| formula | symmetry | system | theory | remark | result |
|---|---|---|---|---|---|
| amorphous Ge$_{47}$Se$_{45}$Si$_8$ | - | - | ML-DFT-r2SCAN | a learned potential made the glass | ε(0) 18.1 |
| Ca4 In3 Mg1 | No. 166 | - | ML-DFT-r2SCAN | - | formation energy from the elements -0.46 eV per atom |
| NbPd2Si2 | Cmc21 | - | ML-DFT-r2SCAN | - | formation energy from the elements -0.58 eV per atom |
| Cd3 Co1 Te8(20$\bar{1}$) surface | No. 12 | - | ML-DFT-r2SCAN | - | E$_{ads}$(H) from r2SCAN 0.17 eV |
| film of fluorite-type praseodymium dihydride (111) on orthorhombic InGaN$_2$(010) [wurtzite (10-10)] | - | - | ML-r2SCAN+rVV10 | this method failed a lab check | ideal work of separation 1.97 J/m^2 |
| Cd1 Nb1 O2 Th1 | No. 139 | - | ML-DFT-r2SCAN | - | intrinsic resistivity at 300 K 25.5 μΩ cm |
| Cs1 In1 O2 | No. 122 | - | ML-r2SCAN+rVV10 | - | rigidity modulus 17.7 GPa |
| amorphous La$_2$O$_3$-SiO$_2$-SrO (28.6 mol% SiO$_2$ and 12.7 mol% SrO, balance La$_2$O$_3$) | - | - | ML-r2SCAN+rVV10 | a learned potential made the glass | Young's modulus (Y) 76 GPa |
| Co1 Tc9(010) surface | No. 36 | - | ML-RPBE | - | E$_{ads}$ of OH (RPBE) -0.64 eV |
| YCoF6 | R-3 | - | ML-r2SCAN+U | without LO-TO splitting | highest Γ-point phonon frequency 617 cm⁻¹ |
| VSbO4·H2O | C2/c | - | ML-DFT-HSE06 | - | predicted E$_{gap}$ 3.12 eV |
| Sc3HfC2 | P-1 | - | ML-DFT-r2SCAN | - | rigidity modulus 67 GPa |
| Hf3 Li15 N3 Nb4 O8(10$\bar{1}$1) surface | No. 194 | - | ML-DFT-r2SCAN | - | surface energy per unit area 1.36 J/m^2 |
| Ir1 P1 Si5 Sn2 | No. 198 | temperature: 300 | ML-DFT-r2SCAN | - | direction-averaged phonon thermal conductivity of the isotopically pure crystal at 300 K from the Boltzmann transport equation with r2SCAN 10.5 W/m·K |
| Nb2ReIrPt2 | Pmma | - | ML-DFT-r2SCAN | - | rigidity modulus 138 GPa |
| amorphous Al$_2$O$_3$-Y$_2$O$_3$-SiO$_2$ (29.1 mol% SiO$_2$ and 22.2 mol% Y$_2$O$_3$, balance Al$_2$O$_3$) | - | - | ML-DFT-HSE06 | a learned potential made the glass | predicted E$_{gap}$ (incl. tail states) 5.44 eV |